Properties predicted by machine learning:

With ML-r2SCAN+rVV10, we obtain for amorphous Te49Nb44Ge7 oxide (remark: a learned potential made the glass) a Young modulus of 58 GPa.
Calculations on amorphous Ca₀.₆₄Ta₀.₃₆O₁.₅₄ with ML-r2SCAN+rVV10 (remark: a learned potential made the glass) yield a Young modulus of 79 GPa.
Calculations on amorphous Zr₀.₈₇H₀.₁₃ (2.263 g/cc) with ML-r2SCAN+rVV10 (remark: a learned potential made the glass) yield a Young modulus of 75 GPa.
With ML-r2SCAN+rVV10, we obtain for amorphous Sb20Se59S21 (remark: a learned potential made the glass) a Young modulus of 15.6 GPa.
With ML-r2SCAN+rVV10, we obtain for amorphous AlBOx (Al:B = 88:12) (remark: a learned potential made the glass) a Young modulus of 153 GPa.
With ML-r2SCAN+rVV10, we obtain for amorphous As₀.₄₂Te₀.₃₇Sb₀.₂₁ (remark: a learned potential made the glass) a Young modulus of 23.2 GPa.
Calculations on amorphous Al₀.₃₇Mg₀.₃₃Si₀.₁₇Lu₀.₁₃O₁.₄₂ with ML-r2SCAN+rVV10 (remark: a learned potential made the glass) yield a Young modulus of 118 GPa.
With ML-DFT-r2SCAN, we obtain for amorphous Ni-B (25 at.% B, balance Ni) (remark: a learned potential made the glass; the modulus is about 15% above a fully relaxed glass's) a Young modulus of 139 GPa.
Calculations on amorphous Ge18Y3Ca74S5 with ML-r2SCAN+rVV10 (remark: a learned potential made the glass) yield a Young modulus of 26.0 GPa.
Calculations on amorphous Zn39Al27Ta23Sn11 oxide with ML-r2SCAN+rVV10 (remark: a learned potential made the glass) yield a Young modulus of 111 GPa.
Calculations on amorphous Zr₀.₅₄P₀.₄₆O₂.₂₃ with ML-r2SCAN+rVV10 (remark: a learned potential made the glass) yield a Young modulus of 80 GPa.
Calculations on amorphous Ni52Fe17Si23P8 with ML-DFT-r2SCAN (remark: a learned potential made the glass; the modulus is about 15% above a fully relaxed glass's) yield a Young modulus of 138 GPa.
Calculations on amorphous In47Nb25Ta19Si9 oxide with ML-r2SCAN+rVV10 (remark: a learned potential made the glass) yield a Young modulus of 92 GPa.
With ML-DFT-r2SCAN, we obtain for amorphous Fe64B21Nb8Al7 (remark: a learned potential made the glass; the modulus is about 15% above a fully relaxed glass's) a Young modulus of 171 GPa.
With ML-r2SCAN+rVV10, we obtain for amorphous B-C-Ir (30 at.% C and 30 at.% Ir, balance B, 3.014 g/cc) (remark: a learned potential made the glass) a Young modulus of 406 GPa.
Calculations on amorphous Si₀.₆Y₀.₁₅La₀.₁₃Bi₀.₁₂O₁.₈ with ML-r2SCAN+rVV10 (remark: a learned potential made the glass) yield a Young modulus of 71 GPa.
With ML-DFT-r2SCAN, we obtain for amorphous Ni47Co35B18 (remark: a learned potential made the glass; the modulus is about 15% above a fully relaxed glass's) a Young modulus of 146 GPa.
Calculations on amorphous Co₀.₅₇B₀.₂Ga₀.₁₄Ni₀.₀₉ with ML-DFT-r2SCAN (remark: a learned potential made the glass; the modulus is about 15% above a fully relaxed glass's) yield a Young modulus of 157 GPa.
Calculations on amorphous S₀.₅₃Sn₀.₃₈As₀.₀₉ with ML-r2SCAN+rVV10 (remark: a learned potential made the glass) yield a Young modulus of 26.3 GPa.
Calculations on amorphous Ga82Ge18 oxide with ML-r2SCAN+rVV10 (remark: a learned potential made the glass) yield a Young modulus of 107 GPa.
Calculations on amorphous Fe65Co11Si17La7 with ML-DFT-r2SCAN (remark: a learned potential made the glass; the modulus is about 15% above a fully relaxed glass's) yield a Young modulus of 122 GPa.
With ML-r2SCAN+rVV10, we obtain for amorphous C71Si29 oxynitride with 83% N (remark: a learned potential made the glass) a Young modulus of 136 GPa.
Calculations on amorphous W56Ni25B19 with ML-DFT-r2SCAN (remark: a learned potential made the glass; the modulus is about 15% above a fully relaxed glass's) yield a Young modulus of 232 GPa.
Calculations on amorphous Hf41S59 with ML-r2SCAN+rVV10 (remark: a learned potential made the glass) yield a Young modulus of 90 GPa.
Calculations on amorphous Te₀.₄₇Se₀.₁₉Ge₀.₁₈Si₀.₁₆ with ML-r2SCAN+rVV10 (remark: a learned potential made the glass) yield a Young modulus of 17.9 GPa.
Calculations on amorphous boron lanthanum oxynitride (B₀.₆₈La₀.₃₂O₁.₁₈₆N₀.₂₀₉) with ML-r2SCAN+rVV10 (remark: a learned potential made the glass) yield a Young modulus of 68 GPa.
Calculations on amorphous Al₀.₃₆Ti₀.₂₇Hf₀.₂₆Mg₀.₁₁O₁.₇₁ with ML-r2SCAN+rVV10 (remark: a learned potential made the glass) yield a Young modulus of 140 GPa.
With ML-r2SCAN+rVV10, we obtain for amorphous Nb₀.₅₉Hf₀.₃₃Sn₀.₀₈O₂.₂₉ (remark: a learned potential made the glass) a Young modulus of 91 GPa.
With ML-r2SCAN+rVV10, we obtain for amorphous Te₀.₅S₀.₂₇Sb₀.₁₄Ga₀.₀₉ (remark: a learned potential made the glass) a Young modulus of 21.8 GPa.
Calculations on amorphous In₀.₆₅Si₀.₁₇Zn₀.₁₁Ga₀.₀₇O₁.₅₃ with ML-r2SCAN+rVV10 (remark: a learned potential made the glass) yield a Young modulus of 99 GPa.
With ML-r2SCAN+rVV10, we obtain for amorphous Zr₀.₇₈La₀.₂₂Ox (remark: a learned potential made the glass) a Young modulus of 122 GPa.
With ML-r2SCAN+rVV10, we obtain for amorphous Al59B41 at 2.244 g/cm³ (remark: a learned potential made the glass) a Young modulus of 147 GPa.